# Values estimated by a neural network for possibly hypothetical materials

With ML-r2SCAN meta-GGA, we obtain for Hf₂WSb₃ (P-4m2) a daylight through a 10 nm film of 23.5 %.
Calculations on Na8Ac3H2F19 (P212121) with ML-r2SCAN meta-GGA yield a cohesive energy of 4.64 eV/atom.
Calculations on UO₃ (uranium trioxide) (C2/c) with ML-r2SCAN meta-GGA yield a distance to the next conduction band of 0.00 eV.
With ML-r2SCAN meta-GGA, we obtain for Cu6AlSn (P-6m2) a resistivity times mean free path along best axis of 8.0 ×10⁻¹⁶ Ω m².
With ML-r²SCAN+rVV10, against HSE06's band edges, we obtain for C on N's site in HfNBr (R-3m) a defect's deepest level, from the nearer band edge of 0.92 eV.
Calculations on La₂Zn₂Sn (P4/mbm) with ML-r2SCAN meta-GGA yield a universal anisotropy index of 0.89.
With ML-r²SCAN+U, we obtain for BaGd₂ZnO₅ (Immm) (temperature: 300 K) a four phonon percent of heat carrying phonons scattering of 15.3.
Calculations on MgAl₂Te₄ (I-4) (temperature: 300 K) with ML-r²SCAN+rVV10 yield an isochoric heat capacity of 1.20 MJ/(m³ K).